Within ML-r2SCAN+D4, Th2ScCPO2 (R3m) is found to have a predicted band gap of 0.69 eV. Mg3FePb4O12 (P1) was studied in ML-r2SCAN, quasi-harmonic to first order, where its mean linear thermal expansion at 300 K by r2SCAN equals 8.5 10⁻⁶/K. Within ML-r²SCAN, Ta4Si2N3 (Pm-3m) is found to have a predicted band gap of 0.00 eV. Within ML-r2SCAN+rVV10, Ba8Bi5I (P6/mmm) (remark: without LO-TO splitting) is found to have a highest zone-center phonon frequency of 127 cm⁻¹. InGaP2Se8 (P21) was studied in ML-HSE06, where its predicted band gap equals 2.36 eV. Fm-3m SnF3(100) on P-3m1 Er2O2Se(0001) was studied in ML-r2SCAN+rVV10 with HSE06 band edges (remark: 4f levels left out), where its valence offset (film less substrate) equals -2.21 eV. Sr2Ge3 (P41212) was studied in ML-r²SCAN, where its resistivity at 300 K equals 118 μΩ cm. Ba2Sr3Ti5Zn5Se20 (C2) was studied in ML-HSE06, where its electronic permittivity equals 6.98.